Surrogate-model predictions

estimated HSE run on alpha-alumina, pair made of substitutional I on the O site and substitutional Cl on the O site (remark: shallow levels aren't counted) finished: (+2/0) defect level above the top of the valence band = 6.87 eV
ML-estimated HSE run on zinc-blende GaP [F-43m], Hf on Ga's site next to interstitial C (remark: shallow levels aren't counted) finished: (+2/+1) defect level above the top of the valence band = 0.12 eV
ML-HSE run on beta-silicon nitride [P6_3/m], pair made of substitutional S on the N site and substitutional Mn on the Si site (remark: shallow levels aren't counted) finished: (-2/-3) defect level above the top of the valence band = 5.6 eV
ML-estimated HSE run on zinc oxide, pair made of substitutional Ga on the Zn site and substitutional C on the O site (remark: shallow levels aren't counted) finished: (+1/0) defect level above the top of the valence band = 1.21 eV
surrogate HSE run on 4H-SiC [P63mc], Te on Si's site next to interstitial Si (remark: shallow levels aren't counted) finished: (+2/0) defect level above the top of the valence band = 1.32 eV
ML-estimated HSE run on magnesium oxide, pair made of interstitial H and substitutional C on the Mg site (remark: shallow levels aren't counted) finished: (-1/-2) defect level above the top of the valence band = 5.84 eV
estimated HSE run on gallium nitride, pair made of substitutional Na on the Ga site and substitutional As on the N site (remark: shallow levels aren't counted) finished: (-1/-2) defect level above the top of the valence band = 2.03 eV
ML-predicted HSE run on beta-gallium oxide [C2/m], pair made of substitutional Li on the Ga site and substitutional Ba on the Ga site (remark: shallow levels aren't counted) finished: (-1/-3) defect level above the top of the valence band = 2.57 eV
ML-HSE run on rutile tin dioxide, pair made of substitutional Re on the Sn site and substitutional Nb on the Sn site (remark: shallow levels aren't counted) finished: (+4/+3) defect level above the top of the valence band = 1.44 eV
ML-predicted HSE run on bromellite (beryllium oxide), pair made of interstitial Ni and substitutional Ti on the Be site (remark: shallow levels aren't counted) finished: (+2/+1) defect level above the top of the valence band = 3.76 eV
estimated HSE run on tetragonal germanium dioxide, pair made of substitutional Sc on the Ge site and substitutional Na on the Ge site (remark: shallow levels aren't counted) finished: (-2/-3) defect level above the top of the valence band = 1.92 eV
estimated HSE run on monoclinic zirconia, pair made of interstitial Cu and a missing Zr atom (remark: shallow levels aren't counted) finished: (+1/-1) defect level above the top of the valence band = 1.46 eV
surrogate HSE run on molybdenite (molybdenum disulfide) [P6_3/mmc], pair made of substitutional Se on the S site and substitutional Ga on the Mo site (remark: shallow levels aren't counted) finished: (-2/-3) defect level above the top of the valence band = 1.12 eV
ML-predicted HSE run on 2H-tungsten diselenide [P6_3/mmc], pair made of interstitial Fe and substitutional F on the Se site (remark: shallow levels aren't counted) finished: (+1/0) defect level above the top of the valence band = 1.15 eV
estimated HSE run on romarchite (tin monoxide), pair made of substitutional Si on the Sn site and substitutional Fe on the Sn site (remark: shallow levels aren't counted) finished: (+1/0) defect level above the top of the valence band = 0.4 eV
estimated HSE run on monoclinic hafnium oxide [P2_1/c], pair made of substitutional Fe on the Hf site and substitutional Ca on the Hf site (remark: shallow levels aren't counted) finished: (-2/-3) defect level above the top of the valence band = 1.8 eV